Surrogate-model predictions

The nearest-neighbour pair of a single Na interstitial and an extra F atom between lattice sites in c-Si was studied in surrogate HSE06, where its binding energy for E_F pinned at mid-gap equals 0.35 eV. Substitutional La on the Hf sublattice next to an extra, interstitial N atom in HfZrO4 (Pc) (an ordered alloy) was studied in ML-estimated HSE06, where its binding energy of the pair in charge state +1 equals 0.61 eV. A missing O atom beside Nb at an Al site in θ-Al2O3 was studied in ML-predicted HSE06 (remark: shallow levels aren't counted), where its ε(+4/+2) referenced to the valence band edge equals 2.15 eV. Within surrogate HSE06, an interstitial Cu atom adjacent to the Sc-on-Si substitution in quartz (SiO2) (P3221) is found to have a binding energy (positive if they attract) (Fermi level at the valence band's top) of 0.97 eV. Within ML-estimated HSE06, a complex of gallium at an yttrium site and nitrogen in place of one oxygen atom in bixbyite Y2O3 is found to have a binding energy (positive if they attract) (between neutral defects) of 0.71 eV. Within ML-DFT-HSE06, interstitial Fe next to interstitial vanadium (V, which isn't a vacancy) in diamond-cubic Ge (Fd-3m) (remark: shallow levels aren't counted) is found to have a donor ionization energy (0/1+) of 0.13 eV. Within ML-estimated r2SCAN, vacancy-mediated Ge diffusion in BeO (P63mc) (wurtzite, on Be's site, paired with a vacancy of Be, charge -2) is found to have a hopping barrier for long-range diffusion of 2.29 eV. Within estimated HSE06, substitutional B on the Zn site directly beside Mg occupying one Zn site in wurtzite ZnO (P63mc) is found to have a binding energy (positive if they attract) (B_Zn(+1) + Mg_Zn(0) → B_Zn–Mg_Zn(+1)) of 0.04 eV. Within ML-predicted HSE06, sodium substituting for silicon next to an yttrium atom occupying a silicon site in hafnon, HfSiO4 is found to have a charge-neutral pair binding energy of 1.22 eV. Interstitial cadmium diffusion in HfO2 (P21/c) (monoclinic, charge +2) was studied in ML-predicted r2SCAN, where its diffusion barrier equals 2.56 eV. Substitutional Ca on the In sublattice beside C substituting for O in bixbyite In2O3 was studied in ML-predicted HSE06, where its binding energy (positive if they attract) (between neutral defects) equals 3.17 eV. Within estimated HSE06, a complex of an Y_Ga substitution and a H interstitial in zinc-blende GaSb (remark: shallow levels aren't counted) is found to have a location of ε(+1/-1) above the valence band edge of 0.48 eV. Migration of interstitial Ta in InGaZnO4 (P2/m) (ordered crystalline, charge +1) was studied in ML-predicted r2SCAN, where its kinetic barrier to long-range diffusion equals 1.13 eV. Within ML-estimated HSE06, Ti on Zr's site next to interstitial N in monoclinic ZrO2 (P21/c) (remark: shallow levels aren't counted) is found to have a thermodynamic charge transition level (-2/-3) from the valence band of 4.19 eV. Within ML-HSE06, a Cl_i interstitial paired with a hydrogen interstitial in cubic InP (F-43m) is found to have a defect-pair binding energy for Cl_i(+1) + H_i(+1) → Cl_i–H_i(+2) of 0.05 eV. Within surrogate HSE06, a complex of a Ga_C substitution and interstitial Mn in 4H-SiC (remark: shallow levels aren't counted) is found to have a ε(0/-1) referenced to the valence band edge of 2.81 eV. Ge occupying one Mo site paired with Cl occupying one S site at nearest-neighbour distance in bulk 2H-MoS2 was studied in ML-estimated HSE06, where its complex binding energy with E_F at the conduction band's bottom equals 0.83 eV. Ge occupying one W site adjacent to a single Ge atom replacing W in 2H-WSe2 (P63/mmc) was studied in ML-estimated HSE06 (remark: shallow levels aren't counted), where its (-2/-3) level measured from the valence band maximum equals 1.33 eV. Within ML-predicted HSE06, one Na atom in an interstitial position and substitutional Mg on the Si site on neighbouring sites in zinc-blende SiGe (an ordered alloy) (remark: shallow levels aren't counted) is found to have a location of ε(0/-1) above the valence band edge of 0.06 eV. The P_Si-C_i pair in Si2N2O (Cmc21) was studied in ML-predicted HSE06, where its neutral-state association energy equals 2.9 eV. An Y atom occupying a B site next to a H_i interstitial in h-BN (P63/mmc) was studied in ML-HSE06 (remark: shallow levels aren't counted), where its transition level above valence band (+1/-1) equals 3.45 eV. Yttrium on the cadmium site paired with an iron atom at an interstitial site in zinc-blende CdTe (F-43m) was studied in surrogate HSE06, where its binding energy (positive if they attract) (Y_Cd(+1) + Fe_i(+2) → Y_Cd–Fe_i(+3)) equals -0.48 eV. Mn atom at an interstitial site carrying total charge +1 in GaP (zinc-blende) was studied in ML-HSE06, where its migration barrier equals 0.58 eV. Within surrogate HSE06, a single S vacancy as a nearest neighbour of C occupying one S site in zinc-blende ZnS is found to have a binding energy for E_F pinned at the conduction band's bottom of -0.03 eV. Within ML-estimated HSE06, one N atom in place of a host F atom and W occupying one Ca site side by side in fluorite CaF2 (remark: shallow levels aren't counted) is found to have an energy of the +1/0 transition above the valence band top of 3.98 eV. The Se_As-V_Ga complex in ZB GaAs was studied in ML-predicted HSE06, where its binding energy (positive if they attract) (Se_As(+1) + v_Ga(-3) → Se_As–v_Ga(-2)) equals 1.41 eV. Within estimated HSE06, Ta migration by the interstitial mechanism in AlN (P63mc) (wurtzite, charge +1) is found to have a rate-limiting migration barrier of 2.1 eV. A complex of Ca at a Sn site and Mn replacing a Sn atom in rutile SnO2 (P42/mnm) was studied in surrogate HSE06 (remark: shallow levels aren't counted), where its energy of the -1/-2 transition above the valence band top equals 2.09 eV. The nearest-neighbour configuration of Sn occupying one Ga site and the F interstitial in hexagonal GaN was studied in ML-HSE06 (remark: shallow levels aren't counted), where its energy of the +2/0 transition above the valence band top equals 0.12 eV. Within ML-predicted HSE06, the Nb-on-Ti substitution next to the Ag_Sr substitutional defect in tetragonal SrTiO3 (I4/mcm) (remark: shallow levels aren't counted) is found to have a transition level below conduction band (+1/0) of 2.77 eV. Within ML-HSE06, a vacancy left by a missing La atom in the first coordination shell of Cl on the O sublattice in A-La2O3 is found to have a charge-conserving binding energy for Cl_O(+1) + v_La(-1) → Cl_O–v_La(0) of 1.86 eV. The Si_Sc-Cu_i complex in bixbyite Sc2O3 was studied in estimated HSE06 (remark: shallow levels aren't counted), where its +3/+2 level relative to the VBM equals 2.07 eV.